an ML model of a dielectric-dependent hybrid+SOC predicts that the Ba0.5Ca0.5Hf0.25Sn0.75O3–AgTaO3 heterointerface, pseudomorphic on PbSnO3(001) (remark: this method failed a lab check) has a valence band lineup (Ba0.5Ca0.5Hf0.25Sn0.75O3 measured from AgTaO3) of -1.2 eV.

an ML model of a dielectric-dependent hybrid+SOC predicts that β-Al0.5In0.5GaO3/β-Al0.5Ga1.5O3 on β-AlIn0.25Ga0.75O3(−201) (remark: this method failed a lab check) has a valence band lineup (β-Al0.5In0.5GaO3 measured from β-Al0.5Ga1.5O3) of 0.4 eV.

an ML model of a dielectric-dependent hybrid+SOC predicts that LaScO3/Ba0.5Sr0.5TiO3 on KTaO3(001) (remark: this method failed a lab check) has a valence band lineup (LaScO3 measured from Ba0.5Sr0.5TiO3) of -0.3 eV.

an ML model of a dielectric-dependent hybrid+SOC predicts that the LaSc0.5Al0.5O3–CaTiO3 heterointerface, pseudomorphic on YScO3(001) (remark: this method failed a lab check) has a valence band lineup (LaAl0.5Sc0.5O3 measured from CaTiO3) of -0.2 eV.

an ML model of a dielectric-dependent hybrid+SOC predicts that the Sr0.5Ba0.5ZrO3–KNbO3 heterointerface, pseudomorphic on Ba0.5Sr0.5ZrO3(001) (remark: this method failed a lab check) has a valence band lineup (Ba0.5Sr0.5ZrO3 measured from KNbO3) of -0.7 eV.

an ML model of a dielectric-dependent hybrid+SOC predicts that the Ba0.5Pb0.5Sn0.5Ti0.5O3–SrZrO3 heterointerface, pseudomorphic on KNbO3(001) (remark: this method failed a lab check) has a valence band lineup (Ba0.5Pb0.5Sn0.5Ti0.5O3 measured from SrZrO3) of 0.9 eV.

an ML model of a dielectric-dependent hybrid+SOC gives the Ag0.5K0.5TaO3–BaTiO3 heterointerface, pseudomorphic on K0.5Na0.5NbO3(001) (remark: this method failed a lab check) a valence band lineup (K0.5Ag0.5TaO3 measured from BaTiO3) of -0.1 eV.

an ML model of a dielectric-dependent hybrid+SOC gives the NaSb0.25Ta0.75O3–KSb0.25Ta0.75O3 heterointerface, pseudomorphic on BiGa0.75In0.25O3(001) (remark: this method failed a lab check) a valence band lineup (NaTa0.75Sb0.25O3 measured from KTa0.75Sb0.25O3) of 0.0 eV.

an ML model of a dielectric-dependent hybrid+SOC predicts that the LaLu0.5Ga0.5O3–SrZrO3 heterointerface, pseudomorphic on YInO3(001) (remark: this method failed a lab check) has a valence band lineup (LaGa0.5Lu0.5O3 measured from SrZrO3) of 0.7 eV.

an ML model of a dielectric-dependent hybrid+SOC predicts that YLuO3/LaScO3 on SrZrO3(001) (remark: this method failed a lab check) has a valence band lineup (YLuO3 measured from LaScO3) of 0.4 eV.

an ML model of a dielectric-dependent hybrid+SOC gives the KNb0.25Ta0.75O3–Ca0.5Sr0.5HfO3 heterointerface, pseudomorphic on AgNbO3(001) (remark: this method failed a lab check) a valence band lineup (KTa0.75Nb0.25O3 measured from Sr0.5Ca0.5HfO3) of 0.2 eV.

an ML model of a dielectric-dependent hybrid+SOC gives LaScO3/PbZrO3 on SrHf0.75Sn0.25O3(001) (remark: this method failed a lab check) a valence band lineup (LaScO3 measured from PbZrO3) of -0.8 eV.

an ML model of a dielectric-dependent hybrid+SOC predicts that the KSb0.5Ta0.5O3–KNbO3 heterointerface, pseudomorphic on YInO3(001) (remark: this method failed a lab check) has a valence band lineup (KTa0.5Sb0.5O3 measured from KNbO3) of -0.5 eV.

an ML model of a dielectric-dependent hybrid+SOC predicts that BiScS3/BaSn0.5Ge0.5O3 on La0.5Y0.5ScO3(001) (remark: this method failed a lab check) has a valence band lineup (BiScS3 measured from BaSn0.5Ge0.5O3) of 0.7 eV.

an ML model of a dielectric-dependent hybrid+SOC predicts that AgSbO3/LaAlO3 on Ba0.5Pb0.5Sn0.5Ti0.5O3(001) (remark: this method failed a lab check) has a valence band lineup (AgSbO3 measured from LaAlO3) of 0.5 eV.

an ML model of a dielectric-dependent hybrid+SOC predicts that the BaZrO3–Ba0.5Ca0.5Zr0.25Hf0.75O3 heterointerface, pseudomorphic on PrScO3(001) (remark: this method failed a lab check) has a valence band lineup (BaZrO3 measured from Ba0.5Ca0.5Zr0.25Hf0.75O3) of 0.1 eV.

an ML model of a dielectric-dependent hybrid+SOC gives the SrSnO3–CaSnO3 heterointerface, pseudomorphic on KNb0.25Sb0.75O3(001) (remark: this method failed a lab check) a valence band lineup (SrSnO3 measured from CaSnO3) of 0.1 eV.

an ML model of a dielectric-dependent hybrid+SOC predicts that the CaZrO3–Bi0.5Y0.5ScO3 heterointerface, pseudomorphic on SrTiO3(001) (remark: this method failed a lab check) has a valence band lineup (CaZrO3 measured from Y0.5Bi0.5ScO3) of -1.5 eV.

an ML model of a dielectric-dependent hybrid+SOC gives the CaZrO3–LaLu0.5Sc0.5O3 heterointerface, pseudomorphic on Ba0.5Pb0.5Sn0.5Ti0.5O3(001) (remark: this method failed a lab check) a valence band lineup (CaZrO3 measured from LaSc0.5Lu0.5O3) of -0.8 eV.

an ML model of a dielectric-dependent hybrid+SOC predicts that K0.5Na0.5NbO3/BiScO3 on Ba0.5Sr0.5TiO3(001) (remark: this method failed a lab check) has a valence band lineup (K0.5Na0.5NbO3 measured from BiScO3) of -0.8 eV.

an ML model of a dielectric-dependent hybrid+SOC gives the SrSn0.5Hf0.5O3–LaInO3 heterointerface, pseudomorphic on Ca0.5Pb0.5HfO3(001) (remark: this method failed a lab check) a valence band lineup (SrHf0.5Sn0.5O3 measured from LaInO3) of -0.9 eV.

an ML model of a dielectric-dependent hybrid+SOC predicts that the Ag0.5Na0.5TaO3–BaSnO3 heterointerface, pseudomorphic on SrTiO3(001) (remark: this method failed a lab check) has a valence band lineup (Na0.5Ag0.5TaO3 measured from BaSnO3) of 1.0 eV.

an ML model of a dielectric-dependent hybrid+SOC predicts that the BaTiO3–SrHfO3 heterointerface, pseudomorphic on Sr0.5Pb0.5Sn0.75Ti0.25O3(001) (remark: this method failed a lab check) has a valence band lineup (BaTiO3 measured from SrHfO3) of 0.8 eV.

an ML model of a dielectric-dependent hybrid+SOC predicts that β-Al0.75Ga1.25O3/β-Al1.25Ga0.75O3 on β-Al0.75In0.5Ga0.75O3(010) (remark: this method failed a lab check) has a valence band lineup (β-Al0.75Ga1.25O3 measured from β-Al1.25Ga0.75O3) of 0.1 eV.

an ML model of a dielectric-dependent hybrid+SOC predicts that BiScO3/KTa0.5Sb0.5O3 on Y0.5Bi0.5ScO3(001) (remark: this method failed a lab check) has a valence band lineup (BiScO3 measured from KTa0.5Sb0.5O3) of 1.2 eV.

an ML model of a dielectric-dependent hybrid+SOC gives the SrHfO3–AgTaO3 heterointerface, pseudomorphic on Ba0.5Pb0.5Zr0.5Ge0.5O3(001) (remark: this method failed a lab check) a valence band lineup (SrHfO3 measured from AgTaO3) of -1.0 eV.

an ML model of a dielectric-dependent hybrid+SOC gives the AgTaO3–Sr0.5Ba0.5TiO3 heterointerface, pseudomorphic on AgTaO3(001) (remark: this method failed a lab check) a valence band lineup (AgTaO3 measured from Ba0.5Sr0.5TiO3) of 0.3 eV.

an ML model of a dielectric-dependent hybrid+SOC gives PbZr0.5Ti0.5O3/AgNbO3 on SrTiO3(001) (remark: this method failed a lab check) a valence band lineup (PbZr0.5Ti0.5O3 measured from AgNbO3) of 0.1 eV.

an ML model of a dielectric-dependent hybrid+SOC gives the KSb0.25Nb0.75O3–Ag0.5K0.5TaO3 heterointerface, pseudomorphic on SrHf0.75Ti0.25O3(001) (remark: this method failed a lab check) a valence band lineup (KNb0.75Sb0.25O3 measured from K0.5Ag0.5TaO3) of -0.2 eV.

an ML model of a dielectric-dependent hybrid+SOC gives the SrZrO3–KNbO3 heterointerface, pseudomorphic on La0.5Bi0.5InO3(001) (remark: this method failed a lab check) a valence band lineup (SrZrO3 measured from KNbO3) of -0.7 eV.

an ML model of a dielectric-dependent hybrid+SOC predicts that the β-Ga1.5In0.5O3–β-Al1.25In0.5Ga0.25O3 heterointerface, pseudomorphic on β-Ga2O3(010) (remark: this method failed a lab check) has a valence band lineup (β-In0.5Ga1.5O3 measured from β-Al1.25In0.5Ga0.25O3) of 0.2 eV.

an ML model of a dielectric-dependent hybrid+SOC predicts that the NaSbO3–KSb0.25Nb0.75O3 heterointerface, pseudomorphic on SrTiO3(001) (remark: this method failed a lab check) has a valence band lineup (NaSbO3 measured from KNb0.75Sb0.25O3) of -0.5 eV.